Properties predicted by machine learning for known or invented materials:

ML-HSE06 hybrid DFT gives the point defect Sc_Be in rhombohedral BeHfO3 (R-3c, no. 167) (remark: further charges may be stable) a transition level above valence band (+1/0) of 5.47 eV. ML-DD-RSH-CAM predicts that the point defect Nd_Cd in tetragonal MgCdGe2As4 (I-4, no. 82) (remark: further charges may be stable; 4f levels left out) has a transition level above valence band (+1/0) of 1.18 eV. ML-DD-RSH-CAM predicts that the point defect Te_Sb in monoclinic Ag3SbSe2S2 (C2, no. 5) (remark: further charges may be stable) has a transition level above valence band (+1/0) of 0.95 eV. ML-HSE06 hybrid DFT gives the point defect F_i in rhombohedral GaBF6 (R-3, no. 148) (remark: further charges may be stable) a transition level above valence band (+1/0) of 1.18 eV. ML-r²SCAN+rVV10 with HSE06 band edges gives the point defect V_Se in tetragonal AlPSe4 (P-42c, no. 112) (remark: further charges may be stable) a transition level above valence band (+1/0) of 0.33 eV. ML-r²SCAN+rVV10 with HSE06 band edges predicts that the point defect Zr_In in hexagonal InP (P6_3mc, no. 186) (remark: further charges may be stable) has a transition level above valence band (+1/0) of 1.34 eV. ML-HSE06 hybrid DFT predicts that the point defect Cu_Mg in monoclinic Mg2TaN3 (C2/m, no. 12) (remark: further charges may be stable) has a transition level above valence band (+1/0) of 0.33 eV. ML-r²SCAN+rVV10 with HSE06 band edges gives P vacancy in Ga2AsP (R3m) (remark: further charges may be stable) a transition level above valence band (+1/0) of 0.62 eV. ML-r²SCAN+rVV10 with HSE06 band edges predicts that the point defect H_i in monoclinic HgCd2S3 (Cc, no. 9) (remark: further charges may be stable) has a transition level above valence band (+1/0) of 1.50 eV. ML-r²SCAN with HSE06 band edges gives the point defect Sm_i in rhombohedral Sm3TlO6 (R-3, no. 148) (remark: further charges may be stable; 4f levels left out) a transition level above valence band (+1/0) of 2.90 eV. ML-r²SCAN+rVV10 with HSE06 band edges gives the point defect V_Ga in monoclinic InGa3S5 (C2, no. 5) (remark: further charges may be stable) a transition level above valence band (+1/0) of 0.65 eV. ML-r²SCAN+rVV10 with HSE06 band edges gives the point defect F_Te in trigonal InSiTe3 (P-31m, no. 162) (remark: further charges may be stable) a transition level above valence band (+1/0) of 0.98 eV. ML-HSE06 hybrid DFT predicts that the point defect O_i in monoclinic C3H6BiN9O (P2_1/c, no. 14) (remark: further charges may be stable) has a transition level above valence band (+1/0) of 0.57 eV. ML-r²SCAN with HSE06 band edges gives the point defect V_As in tetragonal Ba4As2Te (I-42d, no. 122) (remark: further charges may be stable) a transition level above valence band (+1/0) of 1.68 eV. ML-HSE06 hybrid DFT predicts that the point defect V_O in monoclinic C3O2S2F4 (P2_1/c, no. 14) (remark: further charges may be stable) has a transition level above valence band (+1/0) of 0.45 eV. ML-HSE06 hybrid DFT predicts that the point defect Pm_Sr in monoclinic Sr4Cu2O7 (P2_1/c, no. 14) (remark: further charges may be stable; 4f levels left out) has a transition level above valence band (+1/0) of 1.56 eV.